Machine-learning estimates, not calculations

* zinc-blende InP (F-43m), Ge on In's site next to La on In's site: ML-predicted HSE06 hybrid DFT pair binding energy (energy cost of separating the pair) for neutral defects 0.12 eV
* Cu2O (#224), As–Be defect pair (As(O)–Be(i)): ML-HSE06 hybrid DFT pair binding energy (energy cost of separating the pair) for Fermi energy at the conduction band edge 0.39 eV
* hexagonal La2O3, S–Y defect pair (S(O)–Y(La)): estimated HSE06 hybrid DFT pair binding energy (energy cost of separating the pair) for neutral defects 0.33 eV
* m-ZrO2, C–N defect pair (C(i)–N(i)): ML-HSE06 hybrid DFT (remark: shallow levels aren't counted) transition level (5+/3+) below Ec 3.9 eV
* rhombohedral YOF, B hopping between interstitial positions, +1 charge state: ML-estimated r2SCAN meta-GGA migration barrier 1.43 eV
* quartz (SiO2) (#154), Ba–Mg defect pair (Ba(Si)–Mg(Si)): ML-estimated HSE06 hybrid DFT pair binding energy (energy cost of separating the pair) for Ba(Si)[0] + Mg(Si)[0] ⇌ (Ba(Si)-Mg(Si))[0] 4.37 eV
* wurtzite ZnO (#186), Na–Cu defect pair (Na(Zn)–Cu(i)): estimated HSE06 hybrid DFT pair binding energy (energy cost of separating the pair) for neutral defects 3.4 eV
* diamond-cubic Ge (Fd-3m), Ni on Ge's site next to Zn on Ge's site: ML-predicted HSE06 hybrid DFT pair binding energy (energy cost of separating the pair) for Fermi energy at the valence band edge 0.59 eV
* Si (Fd-3m), Y migration by the interstitial mechanism, diamond-cubic, charge +3: surrogate HSE06 hybrid DFT migration barrier 1.53 eV
* tetragonal SrTiO3 (#140), complex formed by Li on the Ti site and vanadium in an interstitial position: ML-HSE06 hybrid DFT pair binding energy (energy cost of separating the pair) for neutral defects 6.33 eV
* zinc-blende GaAs (#216), Sc–As defect pair (Sc(Ga)–As(i)): estimated HSE06 hybrid DFT pair binding energy (energy cost of separating the pair) for Sc(Ga)[0] + As(i)[1−] ⇌ (Sc(Ga)-As(i))[1−] 0.42 eV
* fcc Ag, vacancy-assisted diffusion of substitutional Pd on Ag sites: estimated r2SCAN meta-GGA migration barrier 0.72 eV
* bixbyite In2O3 (#206), C–Cl defect pair (C(O)–Cl(O)): ML-predicted HSE06 hybrid DFT pair binding energy (energy cost of separating the pair) for C(O)[2+] + Cl(O)[1+] + 2 e⁻ ⇌ (C(O)-Cl(O))[1+] 0.06 eV
* β-Si3N4 (P63/m), Be on Si's site next to Zr on Si's site: surrogate HSE06 hybrid DFT (remark: shallow levels aren't counted) triple acceptor level (2−/3−) below Ec 0.12 eV
* Si2N2O (Cmc21), Sr on Si's site next to a vacancy of O: ML-estimated HSE06 hybrid DFT (remark: shallow levels aren't counted) double acceptor level (1−/2−) above Ev 3.76 eV
* anatase TiO2, S–Ni defect pair (S(O)–Ni(i)): surrogate HSE06 hybrid DFT pair binding energy (energy cost of separating the pair) for S(O)[0] + Ni(i)[2+] ⇌ (S(O)-Ni(i))[2+] 0.2 eV
* monoclinic HfO2, Ti hopping between interstitial positions, +3 charge state: estimated r2SCAN meta-GGA migration barrier 2.64 eV
* rutile SnO2 (#136), Be–Hf defect pair (Be(Sn)–Hf(Sn)): ML-HSE06 hybrid DFT (remark: shallow levels aren't counted) double donor level (2+/1+) above Ev 0.21 eV
* wurtzite BeO, F–Fe defect pair (F(O)–Fe(Be)): ML-HSE06 hybrid DFT (remark: shallow levels aren't counted) transition level (1−/3−) above Ev 8.77 eV
* 4H-SiC, Pd–S defect pair (Pd(Si)–S(Si)): ML-estimated HSE06 hybrid DFT pair binding energy (energy cost of separating the pair) for neutral defects 2.78 eV
* β-Ga2O3, Cr hopping between interstitial positions, +1 charge state: ML-estimated r2SCAN meta-GGA migration barrier 0.33 eV
* zinc-blende ZnS (#216), Sc–Cl defect pair (Sc(Zn)–Cl(i)): estimated HSE06 hybrid DFT (remark: shallow levels aren't counted) double donor level (2+/1+) above Ev 0.57 eV
* C-type Sc2O3, F–N defect pair (F(O)–N(O)): surrogate HSE06 hybrid DFT pair binding energy (energy cost of separating the pair) for neutral defects 3.47 eV
* 2H-AlN, Ni–Se defect pair (Ni(Al)–Se(N)): estimated HSE06 hybrid DFT (remark: shallow levels aren't counted) double acceptor level (1−/2−) above Ev 5.49 eV